# Properties predicted by machine learning for known or invented materials (not calculations)

Calculations on amorphous Zn0.71B0.23Sn0.06O1.18 with ML-r²SCAN+rVV10 (remark: a learned potential made the glass) yield a Young's modulus (Y) of 87 GPa. Calculations on amorphous aluminum zirconium silicon oxynitride (Zr/(Al+Zr+Si) = 0.14, Si/(Al+Zr+Si) = 0.12, N/(N+O) = 0.06) with ML-r²SCAN+rVV10 (remark: a learned potential made the glass) yield a Young's modulus (Y) of 147 GPa.